ML-r²SCAN gives the (201) surface of Hf2BiPPd7 in P4/mbm a γ_surf of 1.15 J/m2.

ML-r²SCAN predicts that the (010) surface of Zn8Al2Si in Cmmm has a γ_surf of 0.67 J/m2.

ML-r²SCAN+U predicts that a (011) slab of Fe3Ge2O8 in P2_1/c, monoclinic has a γ_surf of 0.86 J/m2.

ML-r²SCAN gives a (031) slab of ordered In1.5Ga4.5Pd in Immm, orthorhombic a γ_surf of 0.61 J/m2.

ML-r²SCAN+rVV10 predicts that a (110) slab of copper iridium telluride CuIrTe4 in P2_1/c, monoclinic has a γ_surf of 0.69 J/m2.

ML-r²SCAN predicts that a (211) slab of Ta-In-Zn compound Ta5InZn2 in I4/mcm, tetragonal has a γ_surf of 2.25 J/m2.

ML-r²SCAN gives a (310) slab of KAs3O5F6 in C2/c, monoclinic a γ_surf of 0.18 J/m2.

ML-r²SCAN gives a (110) slab of calcium niobium vanadium nitride Ca10Nb2V3N15 in P222_1, orthorhombic a γ_surf of 1.29 J/m2.

ML-r²SCAN predicts that a (10-12) slab of K-Mg-Al-Ag compound K3MgAl2Ag3 in P6_3/mmc, hexagonal has a γ_surf of 0.36 J/m2.

ML-r²SCAN predicts that a (151) slab of Mn-Pt compound MnPt5 in Cmmm, orthorhombic has a γ_surf of 1.96 J/m2.

ML-r²SCAN predicts that a (110) slab of magnesium metavanadate in Pbcn, orthorhombic has a γ_surf of 0.81 J/m2.

ML-r²SCAN predicts that the (102) surface of Al2SnTe in I-42d has a γ_surf of 0.61 J/m2.